Estimated by a model fitted to DFT

According to surrogate HSE06, Re interstitial in charge state +2 in wurtzite ZnO has a hopping barrier for long-range diffusion of 1.17 eV.
At the ML-predicted r2SCAN level, the Co interstitial carrying total charge +1 in rhombohedral LiTaO3 shows a long-range migration barrier of 1.34 eV.
At the ML-predicted HSE06 level, arsenic at a nitrogen site next to a magnesium atom occupying a silicon site in orthorhombic Si2N2O shows a complex binding energy for total charge +2 of 3.87 eV.
According to ML-predicted HSE06, a complex of P at an O site and W substituting for Hf in monoclinic HfO2 (remark: shallow levels aren't counted) has a transition level above valence band (-2/-3) of 5.6 eV.